Compound, Theory, Remark, Result
"ZnO/In0.1875Al0.625Ga0.1875N heterojunction, strained to ZnO (0001)", ML-HSE06 + SOC, this method failed a lab check, conduction band discontinuity ΔEc (positive if higher in In0.1875Al0.625Ga0.1875N) 0.53 eV
amorphous As6Sb6Te88, ML-r²SCAN with HSE06's shift, a learned potential made the glass; this method failed a lab check, estimated Tauc band gap 0.49 eV